Estimated by a model fitted to DFT

low quartz (SiO₂), Ca_Si–Li_Si / estimated HSE06 / association energy for Fermi level at the valence band maximum (> 0 is attractive): 2.66 eV
zinc-blende ZnS (#216), Sb_Zn–Oᵢ / estimated HSE06 / association energy for neutral pair from neutral constituents (> 0 is attractive): 0.34 eV